Estimates, from a fitted model

# ML-estimated heat of formation [eV/atom]; ML-estimated thermal conductivity k [W/(m K)]; ML-estimated shear modulus μ [GPa]; ML-estimated microhardness [GPa]
Gd$_2$ZnTe$_4$ (Pnma), -1.3, 1.08, 19.9, 1.92
Cd$_3$Al (P6$_3$/mmc), 0.02, 78, 14.8, 1.07
EuO$_2$, -2.9, 5.4, 60, 7.4
Ga$_4$In$_5$, -0.02, 54, 11.6, 0.76
CrPr$_3$N$_5$, -1.3, 3.28, 64, 8.8
CuRb$_2$Br$_4$, -1.4, 0.85, 5.7, 0.76
Eu$_3$PrNaCs$_2$Cl$_{12}$, -2.6, 0.76, 11.3, 1.06
LiAuO$_2$, -1.0, 6.0, 41.9, 4.03